At the ML-r2SCAN+rVV10 with HSE06 band edges level, WN(10-10) (P-6m2) on Ba<sub>3</sub>SiO<sub>5</sub>(001) (I4/mcm) (remark: this method failed a lab check) shows an E<sub>c</sub> − E<sub>F</sub> at the interface of 2.98 eV. At the ML-r2SCAN+rVV10 with HSE06 band edges level, Y<sub>2</sub>BiO<sub>2</sub>(101) (I4/mmm) on KCuO<sub>2</sub>(110) (Cmcm) (remark: this method failed a lab check) shows an E<sub>c</sub> − E<sub>F</sub> at the interface of 0.41 eV. At the ML-r2SCAN+rVV10 with HSE06 band edges level, Re(10-10) (P6<sub>3</sub>/mmc) on MgPSe<sub>3</sub>(0001) (R-3) (remark: this method failed a lab check) shows an E<sub>c</sub> − E<sub>F</sub> at the interface of 1.84 eV. At the ML-r2SCAN+rVV10 with HSE06 band edges level, ZrRu(110) (Pm-3m) on ZnSe(100) (F-43m) (remark: this method failed a lab check) shows an E<sub>c</sub> − E<sub>F</sub> at the interface of 1.11 eV.